Read every value below as a machine-learned estimate of what the stated method would give, not as a calculation or measurement. Some random noise has been added.

For the segregation energy (negative when the best interface site is more stable than a site inside the semiconductor) for a single Te atom replacing Si at the interface of Si(001) with an overlayer of PtSn2 (remark: an idealized interface), the ML-estimated r2SCAN value is about -1.86 eV.
ML-estimated r2SCAN puts the bulk-to-interface transfer energy (dopant energy at the best interface site minus that in the semiconductor) for Bi occupying one Si site in the interfacial region of Ti2Pd3 (relaxed from COD 1522188)/SiGe(110) (remark: an idealized interface) at -1.3 eV.
ML-estimated r2SCAN puts the solute segregation energy (energy with the dopant at its preferred interface site less that with it in the semiconductor) for the ScPt (relaxed from COD 1523662)/Si(111) interface with a single Se atom replacing Si (remark: an idealized interface) at -1.4 eV.
What does ML-estimated r2SCAN give for the segregation energy (dopant energy at the best interface site minus that inside the semiconductor) of Be on the Ge sublattice placed at the VSi2-on-Ge(111) interface (remark: an idealized interface)? -0.27 eV.
According to ML-estimated r2SCAN, the segregation energy (energy change on moving the dopant from inside the semiconductor to its most stable interface site) for substitutional N sitting between the ErBi film and the Si(110) surface (remark: an idealized interface) equals about -3.1 eV.
Evaluating the dopant segregation energy (best interface site relative to the semiconductor interior, negative if the interface is preferred) for one Li atom in an interstitial position at the interface that Si(111) forms with Ga (remark: an idealized interface) with ML-estimated r2SCAN gives -0.43 eV.
ML-estimated r2SCAN predicts the energy of segregation (dopant at the optimal interface site minus dopant in the semiconductor) for an interface between RhGe (MnP type) and Ge(001) containing substitutional Be (remark: an idealized interface) to be about -0.5 eV.
When an extra Sc atom between lattice sites placed at the amorphous Al2O3-on-Si(001) interface (remark: an idealized interface; a learned potential made the glass) is treated with ML-estimated r2SCAN, the interfacial segregation energy (energy at the preferred interface site, taking the semiconductor interior as zero) is about -3.2 eV.
In ML-estimated r2SCAN, the best-site segregation energy associated with Te on a host lattice site at the TiN (rock salt)/Ge(110) interface (remark: an idealized interface) is -2.4 eV.
The best-site segregation energy obtained with ML-estimated r2SCAN for Al at a site normally held by Si where LaSn3 meets Si(110) (remark: an idealized interface) is -1.9 eV.
Turning to an interface between V3Si (A15) and SiGe(001) containing C occupying one Si site (remark: an idealized interface), the ML-estimated r2SCAN segregation energy amounts to -2.3 eV.
Going by ML-estimated r2SCAN, the interfacial segregation energy for a substitutional Al atom at the buried interface of C49-TiSi2 (C49)-covered SiGe(001) (remark: an idealized interface) should be -0.8 eV.
[ML-estimated r2SCAN] The bulk-to-interface transfer energy (dopant energy at the best interface site minus that in the semiconductor) for one Pt atom in an interstitial position in the interfacial region of amorphous In0.8Nb0.2O1.7/Si(001) (remark: an idealized interface; a learned potential made the glass) is -1.1 eV.
